# Output of a DFT surrogate

[ML-r2SCAN with HSE06's shift] amorphous Si78Ca22 oxynitride with 49% N (remark: a learned potential made the glass; this method failed a lab check): estimated optical band gap Eg from the Tauc plot = 5.14 eV
[ML-r2SCAN with HSE06's shift] amorphous As15In16S69 (remark: a learned potential made the glass; this method failed a lab check): estimated optical band gap Eg from the Tauc plot = 2.07 eV
[ML-r2SCAN with HSE06's shift] amorphous Lu45Fe33P22 oxide (remark: a learned potential made the glass; this method failed a lab check): estimated optical band gap Eg from the Tauc plot = 4.42 eV
[ML-r2SCAN with HSE06's shift] amorphous bismuth-silicon-selenium (11 at.% Bi, 37 at.% Si and 52 at.% Se) (remark: a learned potential made the glass; this method failed a lab check): estimated optical band gap Eg from the Tauc plot = 1.74 eV